Sc3Al4Ru4 (Immm), (110) surface plane by ML-r2SCAN => work function 3.9 eV
Mg6Ge3Ru9Au5 (Immm) by ML-r2SCAN => plasma frequency 3.1 eV
Zr2Mg3Cu2 (Cmmm), Mg_Zr + Zr_Mg antisite pair, charge: 0 by ML-r2SCAN => energy to exchange two nearby atoms 0.8 eV
ordered Ge0.125Si0.875 (R3m) by ML-r2SCAN => bulk modulus 95 GPa
two-layer FeC2N2S2 slab by ML-r2SCAN+rVV10 (remark: this method failed a lab check) => work of separation 0.22 J/m²
CsNdTe2 (R-3m) by ML-r2SCAN+rVV10 => electron effective mass 0.5 electron masses
CaSnO3–SrZr0.5Hf0.5O3 heterointerface on La0.5Bi0.5Al0.5Sc0.5O3(001) by an ML model of a dielectric-dependent hybrid+SOC (remark: this method failed a lab check) => hole barrier from the first layer into the second -0.4 eV
GdLuTi2O6 (Pmc21) by ML-HSE06 => electronic permittivity 4.9
Al4CON2 (I-42m) by ML-HSE06 => estimated band gap 3.1 eV
amorphous Ge22Ga16Se55Te7 by ML-r2SCAN+D3 (remark: a learned potential made the glass) => formation energy -0.3 eV/atom
NaCaZrVO6 (R3) by ML-r2SCAN => electronic permittivity by r2SCAN 5.3
amorphous silicon magnesium lanthanum oxynitride (Si0.47Mg0.27La0.26O0.92N0.453) by ML-r2SCAN (remark: a learned potential made the glass) => estimated gap with tail states 3.1 eV
Na3USn2S6 (C2/m), temperature: 300 by ML-r2SCAN => mean lattice thermal conductivity with one isotope of each element at 300 K by the Boltzmann equation in r2SCAN 1.2 W/(m K)
amorphous Hf62Ti22Al9Si7 oxide by ML-r2SCAN+rVV10 (remark: a learned potential made the glass) => Young's modulus 138 GPa
amorphous Si37Ga33Ca30 oxide by ML-r2SCAN with HSE06's shift (remark: a learned potential made the glass; this method failed a lab check) => estimated Tauc gap 4.9 eV
two-layer PdTeSe slab by ML-r2SCAN+rVV10 (remark: this method failed a lab check) => work of separation 0.60 J/m²